{"compound": "Am2O2S", "space_group": "P-3m1", "system": "(01-15) slab", "method": "ML-r2SCAN meta-GGA", "vacuum work function [eV]": 3.88}